Formula, Space group, System, Theory, Scalar surface stress ½ Tr f (positive if tensile) [N/m]
FeAuGa2, Cmcm, (021) surface, ML-r2SCAN, 1.77